About these data: all values are estimated by a machine-learned model of the named method and are neither calculated nor measured. Some random noise has been added.

If you need the interface segregation energy for the TiRh3/Si(001) interface with an interstitial Pt atom (remark: an idealized interface), ML-estimated r2SCAN gives about -2.48 eV.
Estimated minimum segregation energy (interface minus semiconductor interior, at the most favourable site) for the B-on-Ge substitution placed at the Al-on-Ge(111) interface (remark: an idealized interface) (ML-estimated r2SCAN): about -0.53 eV.
ML-estimated r2SCAN energy of segregation (dopant at the optimal interface site minus dopant in the semiconductor) for a single As atom replacing Ge at the Ge(110) face beneath a layer of Yb (remark: an idealized interface): about -1.8 eV.
The short answer is that the ML-estimated r2SCAN segregation energy per dopant atom for a single Mn interstitial at the interface between YGa2 and Si(111) (remark: an idealized interface) is -1.6 eV.
Estimated best-site segregation energy (interface minus semiconductor interior) for Ni at an interstitial site at the junction of VSn2 (relaxed from COD 1528218) and Ge(111) (remark: an idealized interface) (ML-estimated r2SCAN): -2.0 eV.
The ML-estimated r2SCAN value of the segregation energy per dopant atom for Ca (fcc) on Si(110) with substitutional Ge on the Si site at the interface (remark: an idealized interface) is about -0.32 eV.
The ML-estimated r2SCAN segregation energy (final minus initial energy as the dopant leaves the semiconductor interior for the best interface site) for interstitial N at the K (bcc)/Si(111) interface (remark: an idealized interface) is -1.91 eV.
The entry for Co at an interstitial site where Nb3Ge meets SiGe(110) (remark: an idealized interface) records the ML-estimated r2SCAN dopant segregation energy as -2.5 eV.
The table lists the ML-estimated r2SCAN segregation energy (negative when the best interface site is more stable than a site inside the semiconductor) for P on a host lattice site in the interfacial region of Ni3Sn4/Si(111) (remark: an idealized interface) as about -0.5 eV.
ML-estimated r2SCAN | a single O interstitial sitting between the CoSi film and the Ge(001) surface (remark: an idealized interface) | best-site segregation energy | about -1.49 eV
Based on ML-estimated r2SCAN, the interface segregation energy (lowest-energy interface site minus semiconductor bulk site) for Ti on SiGe(110) with the Zn-on-Si substitution at the interface (remark: an idealized interface) is estimated at about -1.4 eV.
ML-estimated r2SCAN puts the segregation energy for a substitutional Sb atom where Mo meets Si(001) (remark: an idealized interface) at -0.37 eV.
For the W interstitial located at the Ge(110)/Ru (hcp) boundary (remark: an idealized interface), the segregation energy (final minus initial energy as the dopant leaves the semiconductor interior for the best interface site) at the ML-estimated r2SCAN level of theory is about -4.5 eV.
Method: ML-estimated r2SCAN; property: segregation energy (best interface site versus semiconductor bulk, negative values favour pile-up); structure: BaGe6 (relaxed from COD 4341768) on Si(001) with one Se atom in place of a host Si atom at the interface (remark: an idealized interface); value: -2.73 eV.
